Si2TeCS(001) slab [I-4m2, No. 119] | ML-DFT-r2SCAN | ionization potential 4.77 eV
YMoN3 [R3c], (11-20) surface | ML-DFT-r2SCAN | ionization potential 5.70 eV
Cs2Bi2V2WO12(010) slab [Cc, No. 9] | ML-DFT-r2SCAN | ionization potential 6.06 eV
PTeBr2F(100) slab [P21/c, No. 14] | ML-r²SCAN+rVV10 | ionization potential 6.53 eV
HfSnS4(010) slab [Cmmm, No. 65] | ML-DFT-r2SCAN | ionization potential 6.66 eV
ZrFeTe3(10-14) slab [R-3c, No. 167] | ML-r²SCAN+U | ionization potential 5.09 eV
CsVP2S7(201) slab [C2, No. 5] | ML-DFT-r2SCAN | ionization potential 5.04 eV
BaLaInO4 [Cmc21], (010) surface | ML-DFT-r2SCAN | ionization potential 4.43 eV
NaCu3Hf2O6(010) slab [C2/m, No. 12] | ML-r²SCAN+rVV10 | ionization potential 4.52 eV
BaSiN2(010) slab [Cmce, No. 64] | ML-DFT-r2SCAN | ionization potential 1.64 eV
Ti3N4(001) slab [Pnma, No. 62] | ML-DFT-r2SCAN | ionization potential 5.87 eV
BaMg2P2(310) slab [I4/mmm, No. 139] | ML-DFT-r2SCAN | ionization potential 3.74 eV